lithium orthothiosilicate [Pna21] by ML-HSE06 => reflectance below the gap 0.10
RbSbSe3 [P-31m] by ML-HSE06 => reflectance below the gap 0.23
Pb5Zr4TiO15 [Cm] by ML-HSE06 => reflectance below the gap 0.15
Sn5(AsO4)6 [R-3] by ML-HSE06 => reflectance below the gap 0.07
tin molybdenum oxide SnMo2O8 [P-3m1] by ML-r2SCAN and r2SCAN+rVV10 => reflectance below the gap 0.09
sodium metaantimonite [P63/mmc] by ML-r²SCAN => reflectance below the gap 0.11
Pb5Br2F8 [R3m] by ML-HSE06 => reflectance below the gap 0.10
CoBO3 [P6322] by ML-r²SCAN => reflectance below the gap 0.19
silver tungsten telluride Ag2WTe4 [I-42m] by ML-r²SCAN => reflectance below the gap 0.27
gallium aluminum telluride Ga2AlTe3 [C2/m] by ML-HSE06 => reflectance below the gap 0.22
ZrTiW2O10 [Pmn21] by ML-r²SCAN => reflectance below the gap 0.11
Ruddlesden-Popper Sr3Mn2O7 by ML-r2SCAN+U and PBEsol+U => reflectance below the gap 0.22